Crystal  Space group  Case  Method  Remark  Result
AgNbO3/SrZr0.25Sn0.75O3 interface, strained to SrTiO3 (001)  -  -  an ML model of a dielectric-dependent hybrid with spin–orbit coupling  this method failed a lab check  conduction band discontinuity ΔE_c (positive if higher in the second layer) 2.1 eV
Mg2As2O7  C2/c  -  ML-r²SCAN, quasi-harmonic to first order  -  mean linear thermal expansion coefficient at 300 K from r2SCAN 5 ppm/K
InAuAs4  I422  -  ML-r2SCAN  -  predicted electronic band gap 0.0 eV
YSiO2N(100) slab  C2/c  -  ML-r2SCAN  -  ionization potential 5.6 eV
Sc4GaSnO  Cmcm  (112) surface  ML-r2SCAN  -  work function φ 3.6 eV
Y3Mn24Pt2W3  P4/mmm  -  ML-r2SCAN  -  formation energy per atom -0.1 eV atom⁻¹
ZnCdSe (18.75% Zn)/In0.3125Al0.3125Ga0.375As interface, strained to GaAs (001)  -  -  ML-HSE06 with spin–orbit coupling  this method failed a lab check  conduction band discontinuity ΔE_c (positive if higher in the second layer) 0.6 eV
zirconium lanthanum oxynitride glass (Zr0.94La0.06O0.944N0.684)  -  -  ML-r²SCAN+rVV10  a learned potential made the glass  formation energy E_f -2.8 eV atom⁻¹
CsYSe3O8  R-3  -  ML-r2SCAN  -  average electron effective mass 2.7 m_0
BaLa4Ga2I2O8  C2  -  ML-r²SCAN+rVV10  -  predicted electronic band gap 2.2 eV
ordered Cd0.75Zn0.25Te  P-43m  at 300 K  ML-r²SCAN+rVV10  -  κ_lat without phonon-isotope scattering 4 W/(m K)
C16H12K2O6(100) slab  P2_1/c  from the bulk band edges  ML-HSE06  -  ionization potential 5.7 eV
ScHf2Pt3SnGeBi  Imm2  -  ML-r²SCAN+D4  -  lattice contribution to the thermal conductivity at 300 K (directional average, single isotope per element, r2SCAN + BTE) 9 W/(m K)
Lu7As3Se6  P-31m  -  ML-HSE06  -  predicted electronic band gap 0.8 eV
ZrO2/largely disordered Ti3Ir interface, with 4.5 interfacial O atoms per nm²  -  -  ML-r2SCAN  a learned potential made the glass; this method failed a lab check  Φ_m,eff 3.7 eV
single-layer α-In2Se3 (octahedral In down) on a NiTe2 electrode  -  -  ML-r²SCAN+rVV10 with HSE06 band edges  this method failed a lab check  n-SBH -0.3 eV
single-layer ZrS2 on a Bi(0001) electrode  -  -  ML-r²SCAN+rVV10  -  work per unit area to rigidly separate the interface 0.3 J/m2
Ca4Mn2Bi9Pd9  Pmn2_1  -  ML-r2SCAN  -  formation energy per atom -0.5 eV atom⁻¹
tetragonal CuMnAs(110)/tetragonal Ba2CaWO6(101)  -  -  ML-r²SCAN+rVV10 with HSE06 band edges  this method failed a lab check  n-SBH 1.3 eV
single-layer MoS2 on an As(0001) electrode  -  -  ML-r²SCAN+rVV10 with HSE06 band edges  this method failed a lab check  n-SBH 0.3 eV
hafnium scandium zirconium oxynitride glass (Hf0.67Sc0.26Zr0.07O1.314N0.371)  -  -  ML-r²SCAN+rVV10  a learned potential made the glass  E-modulus 153 GPa
scheelite-structured PbWO4(101)–Sc(0001) interface  -  -  ML-r²SCAN+rVV10 with HSE06 band edges  -  n-SBH 1.1 eV
Ca8MnBe7F32  P4/mnc  -  ML-r2SCAN  -  m_h 48 m_0
BaScTaAg2  I-4m2  -  ML-r2SCAN  -  modulus of rigidity 19 GPa